Compound & Theory & Remark & Work of separation per unit area [J/m^2] \\
\hline
P63/mmc C(0001) on P63/mmc MoS2(0001) & ML-r2SCAN+rVV10 & this method failed a lab check & 0.34 \\
HgIn(01-12) deposited on InF$_{3}$(11-20) & ML-r2SCAN+rVV10 & this method failed a lab check & 0.76 \\
I41/amd Zr9S2(001) on P4/nmm LaSF(001) & ML-r2SCAN+rVV10 & this method failed a lab check & 1.91 \\
tetragonal ZrO$_{2}$(100) deposited on ZnAl$_{2}$S$_{4}$(100) & ML-r2SCAN+rVV10 & this method failed a lab check & 1.20 \\